| Compound | Space group | System | Method | Remark | Result |
|---|---|---|---|---|---|
| SnMg2BaBr4F4 | I-4, tetragonal | - | ML-r²SCAN and r²SCAN+rVV10 | - | static relative permittivity 17.2 |
| Cr2Li2O7 | C2/c, monoclinic | - | ML-r2SCAN meta-GGA | - | r2SCAN-calculated ε_inf 3.28 |
| ZnLaRbSe3(010) | Cmcm, orthorhombic | - | ML-r²SCAN+rVV10 | - | surface formation energy 0.29 J/m² |
| Ir9RhFe2(113) | P4/mmm, tetragonal | - | ML-r2SCAN meta-GGA | - | surface formation energy 2.56 J/m² |
| Fe in Ta at 400 K | - | - | ML-r2SCAN meta-GGA | - | segregation free energy at grain boundaries (ΔF_seg) -0.91 eV |
| Au3InY3NaSi4(10-10) | P63/mmc, hexagonal | - | ML-DFT (PBEsol) | - | surface formation energy 1.18 J/m² |
| amorphous 34.4Al2O3–25.6La2O3–40SiO2 (mol%) | - | - | ML-r2SCAN meta-GGA | a learned potential made the glass | predicted band gap including tail states 4.32 eV |
| InBe2AsTe2 | Cmc21, orthorhombic | temp. 300 K | ML-r²SCAN+rVV10 | - | κL (isotopically pure) 17.3 W/m·K |
| CaNb2O6 | P1 | (10-1) surface, from the bulk band edges | ML-r²SCAN+U | - | VBM depth below vacuum 7.04 eV |
| Sc2PtBa | Fm-3m | - | ML-r²SCAN+rVV10 | - | enthalpy of formation -0.50 eV/atom |
| CoV/amorphous ZrO2 interface, with 4.5 interfacial O atoms per nm² | - | - | ML-r2SCAN meta-GGA | a learned potential made the glass | W_sep (unrelaxed) 3.29 J/m² |
| amorphous Au31La28Y22Si19 oxide | - | - | ML-r²SCAN+rVV10 | a learned potential made the glass | density 6.36 g/cm³ |
| RbKCN2 | P-3m1, trigonal | - | ML-r²SCAN+rVV10 | - | rigidity modulus 11.1 GPa |
| Au3In2Hf6Y3O24 | P-1, triclinic | - | ML-r2SCAN meta-GGA | - | predicted energy band gap 2.25 eV |
| Rh3CrK4S8 | R-3m, rhombohedral | - | ML-r2SCAN meta-GGA | - | effective mass of a hole (m*h) 3.07 m0 |
| a-As19Si8Se73 | - | - | ML-HSE06 hybrid DFT | a learned potential made the glass | predicted bandgap without tail states 2.32 eV |
| amorphous Al59Mo36B5 oxide | - | - | ML-r2SCAN meta-GGA | a learned potential made the glass | static k value 9.7 |
| C15H18O4S | P-1, triclinic | - | ML-r²SCAN+rVV10 | - | bulk modulus 12.1 GPa |
| AlGaNa2S4(100) | I-4, tetragonal | - | an ML model of the study of adsorption in HSE06+D4 (starting from r²SCAN's structures) | - | HSE06-D4 adsorption energy of CO -0.52 eV |
| AlGa3LiAs3Se2 | Imm2, orthorhombic | - | ML-r²SCAN+rVV10 | - | bulk modulus 59 GPa |
| Cd3TeO5 | P-1, triclinic | - | ML-r²SCAN+rVV10 | without LO-TO splitting | maximum zone-center phonon frequency (no LO-TO splitting) 682 cm^-1 |
| a-Sb5Ga5Te90 | - | - | an ML model of a learned potential | - | density 5.85 g/cm³ |
| Au(111) on KCl(110) (rock salt structure) | - | - | ML-r²SCAN+rVV10 | this method failed a lab check | ideal work of separation 0.41 J/m² |
| Mn2TeSe | P3m1 | - | ML-DD-r²SCANH with spin-orbit coupling | - | predicted energy band gap 2.34 eV |